Estimates from a network trained on simulations for real and hypothetical materials (not calculations)

We ran ML-r2SCAN+rVV10 with HSE06 band edges on Fm-3m CaF2(111) on I-42m Zr3GeO8(001) and found that its valence offset (film less substrate) is -2.01 eV.
When the GaS(0001) [P6₃/mmc]/AgScO₂(0001) [R3̄m] heterojunction is calculated with ML-r2SCAN+rVV10 with HSE06 band edges, the valence offset (film less substrate) is -1.43 eV.
When the GaN(110) [F4̄3m]/Ga₂O₃(0001) [R3̄c] heterojunction is calculated with ML-r2SCAN+rVV10 with HSE06 band edges, the valence offset (film less substrate) is 1.41 eV.
We ran ML-r2SCAN+rVV10 with HSE06 band edges on P21/m ZrS3(001) on Pnnm RuSb2(010) and found that its valence offset (film less substrate) is -0.93 eV.
When the HfO₂(101̄) [P2₁/c]/ZrSe₂(0001) [P3̄m1] heterojunction is calculated with ML-r2SCAN+rVV10 with HSE06 band edges, the valence offset (film less substrate) is -1.31 eV.
We ran ML-r2SCAN+rVV10 with HSE06 band edges on the InN(112̄0) [P6₃mc]/CaO(100) [Fm3̄m] heterojunction and found that its valence offset (film less substrate) is 1.23 eV.
When C2/c Y2SiO5(10-1) on I4/mcm KInTe2(211) is calculated with ML-r2SCAN+rVV10 with HSE06 band edges, the valence offset (film less substrate) is -3.00 eV.
We ran ML-r2SCAN+rVV10 with HSE06 band edges on the MgCl₂(0001) [P3̄m1]/SnSe(100) [Pnma] heterojunction and found that its valence offset (film less substrate) is -4.40 eV.
When the InGaSb₂(100) [P4̄m2] [zincblende (110)]/BeS(110) [F4̄3m] heterojunction is calculated with ML-r2SCAN+rVV10 with HSE06 band edges, the valence offset (film less substrate) is 2.37 eV.
We ran ML-r2SCAN+rVV10 with HSE06 band edges on the SnSe(010) [Cmcm]/Nb₂O₅(100) [C2/c] heterojunction and found that its valence offset (film less substrate) is 3.91 eV.
When the NaInS₂(101̄1) [R3̄m]/CaTa₄O₁₁(112̄0) [P6₃22] heterojunction is calculated with ML-r2SCAN+rVV10 with HSE06 band edges, the valence offset (film less substrate) is 1.52 eV.
When R3c Ag3AsSe3(11-20) on C2/m Y2Si2O7(110) is calculated with ML-r2SCAN+rVV10 with HSE06 band edges, the valence offset (film less substrate) is 3.26 eV.
We ran ML-r2SCAN+rVV10 with HSE06 band edges on the KMgF₃(100) [Pm3̄m]/SrMg₂As₂(0001) [P3̄m1] heterojunction and found that its valence offset (film less substrate) is -6.20 eV.
When the RbI(100) [Fm3̄m]/CaS(100) [Fm3̄m] heterojunction is calculated with ML-r2SCAN+rVV10 with HSE06 band edges, the valence offset (film less substrate) is -0.82 eV.
When the HfS₃(001) [P2₁/m]/CsHgF₃(100) [Pm3̄m] heterojunction is calculated with ML-r2SCAN+rVV10 with HSE06 band edges, the valence offset (film less substrate) is -0.53 eV.
When the Bi₂Te₂Se(0001) [R3̄m]/CaGe₂O₅(100) [P1̄] heterojunction is calculated with ML-r2SCAN+rVV10 with HSE06 band edges, the valence offset (film less substrate) is 3.00 eV.
When the ZnSb(001) [Pbca]/CaHCl(001) [P4/nmm] heterojunction is calculated with ML-r2SCAN+rVV10 with HSE06 band edges, the valence offset (film less substrate) is 2.78 eV.
We ran ML-r2SCAN+rVV10 with HSE06 band edges on Cc Cu2SnS3(010) on F-43m InP(110) and found that its valence offset (film less substrate) is 0.47 eV.
When the Na₂O(111) [Fm3̄m]/LaVO₄(001) [P2₁/c] heterojunction is calculated with ML-r2SCAN+rVV10 with HSE06 band edges, the valence offset (film less substrate) is 2.77 eV.
We ran ML-r2SCAN+rVV10 with HSE06 band edges on the PtAs₂(110) [Pa3̄]/BaTe₂(112) [I4/mcm] heterojunction and found that its valence offset (film less substrate) is -0.21 eV.
We ran ML-r2SCAN+rVV10 with HSE06 band edges on P21 HfZrO4(001) [ferroelectric hafnia (100)] on I4/mmm Ca4Sb2O(001) and found that its valence offset (film less substrate) is -4.25 eV.
When the SnO(001) [P4/nmm]/GaAs(100) [F4̄3m] heterojunction, fit 2 is calculated with ML-r2SCAN+rVV10 with HSE06 band edges, the valence offset (film less substrate) is -0.10 eV.
When the AlP(100) [F4̄3m]/Li₂S(110) [Fm3̄m] heterojunction, fit 2 is calculated with ML-r2SCAN+rVV10 with HSE06 band edges, the valence offset (film less substrate) is 1.17 eV.
We ran ML-r2SCAN+rVV10 with HSE06 band edges on the Ge(100) [Fd3̄m]/Cu₂GeS₃(010) [Cc] heterojunction and found that its valence offset (film less substrate) is 0.59 eV.